Surrogate-model predictions

## m-HfO2, La substituting for Hf next to interstitial O
estimated HSE06 results
pair binding energy (La_Hf(-1) + O_i(+2) → La_Hf–O_i(+1)): 1.25 eV

## rock-salt MgO, nearest-neighbor pair of interstitial Li and Al in place of one Mg atom
ML-HSE06 results
binding energy in the neutral charge state: 0.05 eV

## zinc blende SiGe, complex of interstitial vanadium and interstitial vanadium, alloy in an ordered configuration
estimated HSE06 results
E_bind for neutral defects (positive if bound): 1.18 eV

## cubic diamond (C), first-neighbour pair formed by the H_i defect and Na at an interstitial site
ML-predicted HSE06 results
reaction energy gain for H_i(0) + Na_i(+1) → H_i–Na_i(+1): 0.48 eV

## zinc-blende GaAs (space group F-43m), nearest-neighbor pair of an O_i interstitial and a Be_i interstitial
ML-HSE06 results
binding energy, neutral complex from neutral partners: 0.48 eV

## alpha-GaN, Lu on the Ga sublattice with Ca on the Ga sublattice as its nearest neighbour
estimated HSE06 results
binding energy with the Fermi level at the conduction band's bottom: -0.05 eV

## HfZrO4 (space group Pc), As_Hf substitutional defect and La on the Hf sublattice on neighbouring sites, an ordered alloy
ML-estimated HSE06 results
binding energy for E_F pinned at the conduction band's bottom: -0.02 eV

## zinc-blende AlAs (space group F-43m), niobium in place of one aluminum atom beside chlorine at an arsenic site
ML-HSE06 results
binding energy of the neutral pair: 0.95 eV

## ZnTe (space group F-43m), nearest-neighbour configuration of an interstitial Co atom and an interstitial F atom
estimated HSE06 results
binding energy of the 0 complex: 0.57 eV

## zinc-blende GaP, C_Ga substitution beside substitutional B on the Ga sublattice
ML-estimated HSE06 results
energy gain upon B_Ga(0) + C_Ga(-1) → B_Ga–C_Ga(-1): 0.14 eV

## w-aluminium nitride, defect pair of O replacing N and interstitial vanadium
estimated HSE06 results
binding energy of the complex for (O_N-vanadiumᵢ)⁴⁺ from O_N¹⁺ + vanadiumᵢ³⁺ (> 0 is attractive): -1.89 eV

## cubic Y2O3 (space group Ia-3), Si-on-Y substitution next to La at a site normally held by Y
ML-estimated HSE06 results
energy lowering upon pairing, La_Y(0) + Si_Y(+2) → La_Y–Si_Y(+2): 0.29 eV